# Machine-learning estimates for possibly hypothetical materials (not first-principles results)

In0.5Al0.5As0.8125Sb0.1875/In0.375Al0.625Sb heterojunction, coherently strained to (001)-oriented In0.25Al0.75Sb
functional: ML-HSE06+SOC
remark: this method failed a lab check
band offset VBM(In0.5Al0.5As0.8125Sb0.1875) − VBM(In0.375Al0.625Sb): -0.20 eV

ZrAl2MgN4 (space group Pc)
functional: ML-HSE06
clamped-ion dielectric permittivity ε(∞): 4.81

H5P3O10 (space group P-1), (010) face, from the bulk band edges
functional: ML-HSE06
IP: 9.29 eV

orthorhombic LaLuO3 (100)/SiO2 (001) (I-42d)
functional: ML-r²SCAN+rVV10 with HSE06 band edges
band offset VBM(LaLuO3) − VBM(SiO2): 2.15 eV

BOsIrO6 (space group R3c)
functional: ML-HSE06
predicted bandgap energy: 0.88 eV

cubic Fe (110)/cubic BaZrO3 (100) Schottky contact
functional: ML-r²SCAN+rVV10 with HSE06 band edges
remark: this method failed a lab check
Schottky barrier Φn: 1.32 eV

Ba4Sn8Pt3Au6 (space group Immm)
functional: ML-r²SCAN
formation energy from the elements: -0.66 eV atom⁻¹

LiInGe2O6 (space group C2/c)
functional: ML-r²SCANh
clamped-ion dielectric permittivity ε(∞): 3.19

ZrMgSc2C (space group P4/mmm)
functional: ML-r²SCAN
formation energy from the elements: -0.37 eV atom⁻¹

Na2S2 (space group I-43m)
functional: ML-HSE06
modulus of rigidity: 11.9 GPa

film of TaN (11-20) (P-6m2) on cubic BaTe (100)
functional: ML-r²SCAN+rVV10
remark: this method failed a lab check
ideal work of separation (W_sep): 1.32 J/m^2

amorphous As0.54S0.35Ga0.11
functional: an ML model of a learned potential
ρ_mass: 3.84 g/cm3